SmCrGe3 (P63/mmc)
functional: ML-r2SCAN
states at Fermi level: 0.23 per eV per atom